- Cd$_{2}$Si$_{2}$AsP$_{3}$ (C2), Al$_{\mathrm{Si}}$: ML-r2SCAN with HSE06 band edges (remark: further charges may be stable) (0/1+) level relative to the valence band maximum 0.0 eV